| Formula | Symmetry | Theory | λ_dip (reflectance) [nm] |
|---|---|---|---|
| yttrium iron antimonide YFe2Sb | R-3m | ML-r²SCAN | 470 |
| calcium gallium germanide Ca4Ga3Ge | Pmm2 | ML-r²SCAN | 476 |
| intermetallic Sc2SnPd8Au6 | P-1 | ML-r²SCAN | 553 |
| Ba2ScAu | Amm2 | ML-r²SCAN | 487 |